Wherever a method is named below, the value is a machine-learned estimate of what it would give, not a calculation or measurement. Some random noise has been added.

The table lists the ML-HSE06 defect-pair binding energy (all species neutral, positive for attraction) for the 1NN complex of one Li atom in an interstitial position with the Ta interstitial in anatase TiO2 as about 0.5 eV.
The ML-r2SCAN+rVV10 data give the relaxed adhesion energy (work per area to split the interface, minimized over which surface keeps the impurity) for the CuAu(101)/TaC(001) (rock salt structure) interface with S at 3.8 atoms per nm² (remark: this method has passed no lab check, and failed one on pairs that react) as 1.0 J/m2.
Within the ML-HSE06 approximation, the association energy (energy released on pairing, with all species neutral) for an interstitial Au atom paired with the Cr-on-Si substitution at nearest-neighbour distance in SiGe, ordered as zinc blende (the real alloy is random) takes the value 2.63 eV.
Method: ML-r2SCAN; property: interfacial segregation energy; structure: the CoSi2 (fluorite type)/Ge(110) interface with Mg on the Ge sublattice (remark: an idealized interface); value: -2.0 eV.
The value we adopt for the ML-r2SCAN interface segregation energy (referenced to the dopant inside the semiconductor, negative if the best interface site attracts it) of interstitial Li at an interface site in the TaB2/Si(111) stack (remark: an idealized interface) is -0.23 eV.
The predicted binding energy for interstitial Ni paired with O at an interstitial site at nearest-neighbour distance in silicon (remark: all defects neutral), using ML-HSE06, is 0.63 eV.
The ML-r2SCAN functional places the segregation energy per dopant atom for one Sc atom in an interstitial position located at the SiGe(001)/V3Rh boundary (remark: an idealized interface) at -3.55 eV.
Density functional theory with ML-HSE06 puts the pair binding energy (neutral charge states, negative if unbound) for the V_Zr defect immediately neighbouring Ag substituting for Zr in zircon, ZrSiO4 at about 1.4 eV.
The ML-r2SCAN functional places the segregation energy per atom (most stable interface position minus a position inside the semiconductor) for CaSi on SiGe(001) with an extra Hf atom between lattice sites at the interface (remark: an idealized interface) at about -1.37 eV.
